Crystal  Symmetry  Case  Method  Remark  Result
orthorhombic intermetallic Zn2Pd3Pt6Rh9  No. 65  -  ML-DFT-r2SCAN  -  formation energy per atom -0.11 eV atom⁻¹
ScAg4/AlGaN2(10-10) Schottky contact  -  -  ML-DFT-r2SCAN  -  interface energy E_int 0.21 J/m^2
Hg2Ag3  P-3m1  (0001) surface  ML-RPBE  -  adsorption energy of atomic oxygen at the GGA-RPBE level 2.02 eV
Ba2GaTaO6  Fm-3m  Er on Ba's site  ML-r2SCAN with HSE06 band edges  further charges may be stable; 4f levels left out  (+1/0) thermodynamic transition level above the valence band edge 4.61 eV
Sr3Cu3Ga  C2/m  (001) surface  ML-DFT-r2SCAN  -  surface formation energy 0.50 J/m^2
orthorhombic strontium magnesium hafnium sulfide (Sr2MgHfS5)  No. 36  -  ML-DFT-r2SCAN  -  r2SCAN electronic dielectric constant 5.45
amorphous Fe63B24Pd13  -  -  ML-DFT-r2SCAN  a learned potential made the glass  material density 7.85 g/cm³
orthorhombic SnGeO2F4  No. 74  -  ML-DFT-HSE06  -  predicted band gap 4.39 eV
BeAlBS4  I-4  -  ML-DFT-r2SCAN  without LO-TO splitting  top zone-centre optical mode 664 cm^-1
(112) tetragonal intermetallic AlSnHg4Pd10 surface  No. 139  -  an ML model of the study of adsorption in HSE06+D4 (starting from r2SCAN's structures)  -  C adsorption energy (HSE06+D4) 3.31 eV
orthorhombic intermetallic Ca8Pd3Au2  No. 65  -  ML-DFT-r2SCAN  -  plasma frequency 2.87 eV
monoclinic Sc4Pa3TaSn3Ir8  No. 12  -  ML-DFT-r2SCAN  -  predicted band gap 0.00 eV
monoclinic Y8Te3Se2O3  No. 6  -  ML-r2SCAN, from the Fermi surface  -  mean intraband plasma frequency 1.59 eV
film of rhombohedral NaBiO3(0001) on hexagonal AlN(10-10)  -  -  ML-r2SCAN+rVV10  this method failed a lab check  work of separation 1.70 J/m^2
rhombohedral yttrium niobium sulfide (YNb6S8)  No. 148  (11-20) surface plane  ML-DFT-r2SCAN  -  surface formation energy 0.92 J/m^2
InP0.5As0.5/Al0.75In0.25As heterojunction, (001) orientation, at the in-plane lattice constant of InP  -  -  ML-HSE06 + spin-orbit coupling  this method failed a lab check  conduction-band edge of the second layer above that of the first layer 0.76 eV